# Predictions of a model fitted to DFT for possibly hypothetical materials (not simulated directly)

At the ML-r2SCAN+rVV10 level, LaRh2 (111) with an YSF (0001) overlayer (remark: this method failed a lab check) shows an ideal work of separation (W_sep) of 1.86 J/m2.
At the ML-r2SCAN level, Na2Ge(IO3)6 (R-3) shows a formation energy per atom of -0.68 eV/atom.
At the ML-r2SCAN+rVV10 level, a neutral vacant S site in Mg2Cd2As2S (R-3m) (S-rich) shows an E_form of 4.54 eV.
According to ML-r2SCAN with HSE06 band edges, ScH2/ZnSe (110) (remark: this method failed a lab check) has a Schottky barrier to the conduction band of 0.54 eV.
According to ML-r2SCAN with HSE06 band edges, RhPb2/β-Ga2O3 (-201) (remark: this method failed a lab check) has a Schottky barrier to the conduction band of 0.62 eV.
According to ML-r2SCAN+rVV10, Cd (0001) deposited on SrO-terminated cubic perovskite-structured SrTiO3 (001) (remark: this method failed a lab check) has a separation work of 0.60 J/m2.
At the ML-r2SCAN+rVV10 with HSE06 band edges level, Mo(110) on ThO2(110) (fluorite structure) shows a Schottky barrier to the conduction band of 2.20 eV.
According to ML-r2SCAN+rVV10, monolayer BiOBr on Ti2CCl2 has a Wad (unrelaxed) of 0.23 J/m2.
At the ML-r2SCAN level, Hf3InN (Pm-3m) shows an estimated band-gap energy of 0.00 eV.
At the ML-r2SCAN level, ErV2Ge2 (P1) shows an intrinsic resistivity at 300 K of 71 μΩ-cm.
At the ML model of the study of a defect (r2SCAN+rVV10, against HSE06's band edges) level, an interstitial H atom in HgBeTe2 (P-4m2) (remark: further charges may be stable) shows a defect formation energy (DFE) with EF at the center of the band gap, under defect-favoring growth conditions of 1.78 eV.
According to ML-r2SCAN, TaO2F (C2) (at 300 K) has an isotopically pure κph of 5.0 W/(m K).
At the ML-r2SCAN level, K3CuF6 (P21/c) shows a shear modulus of 17.1 GPa.
At the ML-r2SCAN+rVV10 level, Pd(001) on Zr-ended Zr2SnC(0001) (211 MAX structure) (remark: this method failed a lab check) shows a separation work of 5.51 J/m2.
At the ML-r2SCAN+rVV10 with HSE06 band edges level, Sn (100) on top of orthorhombic BaTiO3 (010) (remark: this method failed a lab check) shows a Schottky barrier to the conduction band of 0.17 eV.
According to ML-r2SCAN, Na3Mg2SbF12 (C2/m) has a hole effective mass mp* of 11.8 m₀.
At the ML-r2SCAN+rVV10 level, CuAu(101) on Mo-ended Mo3Si(110) (A15 structure) (remark: this method failed a lab check) shows a separation work of 3.52 J/m2.
At the ML-r2SCAN+rVV10 level, Na16Si8SnPb3S24 (Cc) shows an electron band mass of 1.73 m₀.
According to ML-r2SCAN, Lu2Fe3CoSi4 (P4/nmm) has a shear modulus of 79 GPa.
At the ML-HSE06 level, Hf3CoIrCuInSn2 (Pm) shows an estimated band-gap energy of 0.38 eV.
According to ML-r2SCAN+rVV10 with HSE06 band edges, NbB (001) on top of BaCu2Se2 (100) (remark: this method failed a lab check) has a Schottky barrier to the conduction band of 0.74 eV.
At the ML-r2SCAN level, Ca2IrGa7 (P-4m2) shows a plasma frequency ωp of 4.76 eV.
At the ML-r2SCAN+rVV10 level, Hg2GeSe4 (I-4) shows a r2SCAN-BTE orientationally averaged lattice thermal conductivity at 300 K in the isotopically pure limit of 1.07 W/(m K).
According to ML-r2SCAN+rVV10, NaCsSi10O21 (P-1) has a compression modulus of 39.7 GPa.
At the ML-r2SCAN+rVV10 level, (TiO2)0.74(WO3)0.26 glass (remark: a learned potential made the glass) shows a Young's modulus of 83 GPa.
According to ML-r2SCAN+rVV10 with HSE06 band edges, a vacant Be site in ZnBeTe2 (I-42d) (in the growth that favours it most) (remark: further charges may be stable) has a defect formation energy E^f for a mid-gap Fermi level of -0.10 eV.
At the ML-RPBE level, the (30-1) surface of Ba2SbO2SBr (P21/m) shows a RPBE ΔE_ads(*H) of 0.82 eV.
According to ML-r2SCAN, BaAl2Ge2O8 (P4/mmm) (at 300 K) has an isotopically pure κph of 3.9 W/(m K).
According to ML-r2SCAN, Cd2Si2AsP3 (C2) (remark: without LO-TO splitting) has an ω_max(Γ) of 471 1/cm.
At the ML-r2SCAN level, VPt3/InGaP2 (001) shows an interfacial energy of 0.33 J/m2.
According to ML-r2SCAN+rVV10 with HSE06 band edges, P63mc PbI2(0001) [4H polytype] on P-6m2 GaSe(0001) has a valence band offset ΔEv (positive if lower in the substrate) of -1.10 eV.
According to ML-r2SCAN+rVV10, Ta (110) deposited on Nb-terminated aluminium diboride-structured NbB2 (0001) (remark: this method failed a lab check) has a separation work of 5.48 J/m2.